At the ML-r2SCAN+rVV10 with HSE06 band edges level, R-3 CaSnO3(0001) on F-43m ZnS(100) shows a valence-band offset (film minus the substrate) of -2.0 eV.